Machine-learning estimates, not calculations

P63/mmc Tl(10-11) on Pmn21 WTe2(001) | estimated r²SCAN+rVV10 | W_sep 0.6 J/m²
A15 Nb₃Te (100)/orthorhombic LaAsTe (001) | estimated r²SCAN+rVV10 (remark: this method failed a lab check: work of separation) | W_sep 1.8 J/m²
α-MoGe₂ (100)/hexagonal Ru₇B₃ (112̄0) | estimated r²SCAN+rVV10 | W_sep 4 J/m²
hexagonal BaAg₅ (112̄1)/rhombohedral MgTiO₃ (011̄2) | estimated r²SCAN+rVV10 (remark: this method failed a lab check: work of separation) | W_sep 0.9 J/m²
pyrochlore Ca₂Ta₂O₇ (110)/TiO₂ (101) [I4₁/amd] | estimated r²SCAN+rVV10 | W_sep 1.2 J/m²
W(110) on TiSi2(010) (C49 structure) | estimated r²SCAN+rVV10 (remark: this method has passed no lab check, and failed one on pairs that react) | W_sep 5.2 J/m²
hcp Tl (101̄0)/tetragonal Hf₃Si₂ (100) | estimated r²SCAN+rVV10 | W_sep 1.9 J/m²
orthorhombic YSi (010)/hexagonal NbAu₂ (112̄0) | estimated r²SCAN+rVV10 | W_sep 2.6 J/m²
hexagonal NbB₂ (0001)/rhombohedral ZnPdF₆ (011̄2) | estimated r²SCAN+rVV10 (remark: this method failed a lab check: work of separation) | W_sep 5.7 J/m²
CsCl-type PrHg (100)/tetragonal TiGa₃ (101) | estimated r²SCAN+rVV10 | W_sep 2.7 J/m²
MAX-phase Ti₂GaN (0001)/bcc Cs (110) | estimated r²SCAN+rVV10 | W_sep 0.8 J/m²
antifluorite Mg₂Si (110)/zinc-blende ZnTe (110) | estimated r²SCAN+rVV10 | W_sep 1.4 J/m²
cubic ZrRh₃ (100)/tetragonal SrGa₄ (101) | estimated r²SCAN+rVV10 | W_sep 3.9 J/m²
rhombohedral CaCN₂ (011̄2)/scheelite-type SrZnF₄ (001) | estimated r²SCAN+rVV10 | W_sep 0.8 J/m²
tetragonal MoSi₂ (110)/rhombohedral BaTiO₃ (112̄0) | estimated r²SCAN+rVV10 (remark: this method failed a lab check: work of separation) | W_sep 1.3 J/m²
cubic V₃Si (111)/hexagonal LaCu₂ (101̄0) | estimated r²SCAN+rVV10 | W_sep 3.5 J/m²
orthorhombic antiperovskite Sr₃SiO (100)/A-type Nd₂O₃ (011̄1) | estimated r²SCAN+rVV10 | W_sep 0.8 J/m²
cubic Ir₃Ge₇ (100)/fcc Au (100) | estimated r²SCAN+rVV10 | W_sep 2.2 J/m²
bcc V (110)/orthorhombic Sr₂In₂O₅ (100) | estimated r²SCAN+rVV10 (remark: this method failed a lab check: work of separation) | W_sep 4 J/m²
hexagonal NbN (101̄0)/cubic BaZrO₃ (100) | estimated r²SCAN+rVV10 (remark: this method failed a lab check: work of separation) | W_sep 1.8 J/m²
NaTl-type LiGa (100)/rhombohedral SrSn₂As₂ (0001) | estimated r²SCAN+rVV10 | W_sep 0.6 J/m²
tetragonal ScVO₄ (101)/cubic InSb (110) | estimated r²SCAN+rVV10 | W_sep 0.5 J/m²
film of Pd (001) on WSi-ended W₅Si₃ (110) | estimated r²SCAN+rVV10 (remark: this method has passed no lab check, and failed one on pairs that react) | W_sep 4.8 J/m²
orthorhombic Nb₃B₄ (001)/hexagonal YB₂ (101̄1) | estimated r²SCAN+rVV10 | W_sep 3.6 J/m²